Estimated by a model fitted to DFT

ML-estimated r²SCAN+rVV10 predicts that Fm-3m CoSi2(110) on Cmc21 Ca3Ti2O7(100) (remark: this method failed a lab check: work of separation) has a W_sep of 1 J/m2.
ML-estimated r²SCAN+rVV10 gives AgAlS2(110) with a Ta2Ni(110) overlayer (remark: this method failed a lab check: work of separation) a W_sep of 2.9 J/m2.
ML-estimated r²SCAN+rVV10 gives TaN(10-10) [P-6m2] with a CuAu3(111) overlayer a W_sep of 1.2 J/m2.
ML-estimated r²SCAN+rVV10 predicts that Ag2SeO4(001) with a CaCrO4(110) overlayer has a W_sep of 0.9 J/m2.
ML-estimated r²SCAN+rVV10 predicts that Os(10-11) with a TaAs(103) overlayer has a W_sep of 3.8 J/m2.
ML-estimated r²SCAN+rVV10 gives I4/mcm Mo2B(211) on Pm-3m SrTl(100) a W_sep of 2.3 J/m2.
ML-estimated r²SCAN+rVV10 predicts that Fd-3m YNi2(100) on Pm-3m TiRu(100) has a W_sep of 3.8 J/m2.
ML-estimated r²SCAN+rVV10 predicts that Pm-3m FeNi3(110) on P21/c MoO2(10-1) has a W_sep of 2.5 J/m2.
ML-estimated r²SCAN+rVV10 predicts that a film of Hf(0001) on α-cristobalite-structured SiO2(111) (remark: this method failed a lab check: a work of adhesion's change between two substrates) has a W_sep of 2.2 J/m2.
ML-estimated r²SCAN+rVV10 gives Pt3Ge(101) with a TiSb2(112) overlayer a W_sep of 2.5 J/m2.
ML-estimated r²SCAN+rVV10 predicts that P63/mmc Co(10-10) on P6/mmm VB2(10-11) has a W_sep of 4.3 J/m2.
ML-estimated r²SCAN+rVV10 predicts that BaSiF6(11-20) with a Bi2Ru2O7(111) overlayer (remark: this method failed a lab check: work of separation) has a W_sep of 0.5 J/m2.
ML-estimated r²SCAN+rVV10 predicts that TaP(103) with a W2C(111) overlayer has a W_sep of 3.5 J/m2.
ML-estimated r²SCAN+rVV10 gives Pnma TiSi(210) on P63/mmc Zr(10-10) a W_sep of 3.7 J/m2.
ML-estimated r²SCAN+rVV10 predicts that Cu2HgSiTe4(001) with a TaGe2(0001) overlayer (remark: this method failed a lab check: work of separation) has a W_sep of 1.2 J/m2.
ML-estimated r²SCAN+rVV10 gives Fddd TiGe2(001) on I-42d SiO2(101) (remark: this method failed a lab check: work of separation) a W_sep of 2.1 J/m2.